Machine-learning estimates for materials that may not exist

ML-r2SCAN meta-GGA run on orthorhombic V6NiAl5 intermetallic (Immm) finished: formation enthalpy = -0.34 eV atom⁻¹